Machine-learning estimates for possibly hypothetical materials.

compound; symmetry; case; method; tensile surface stress averaged over directions [N/m]
Cd4Zr3O10; Cmce; (112) surface; ML-DFT (r2SCAN); 1.0